# ML estimates for possibly hypothetical materials (not simulated directly)

1. Tl20Ni3Pd2F30 (space group #109): ML-r²SCAN+U electron effective mass 4.1 electron masses
2. Fr2AgSbBr6 (space group #225): ML-r²SCAN+rVV10 electron effective mass 0.264 electron masses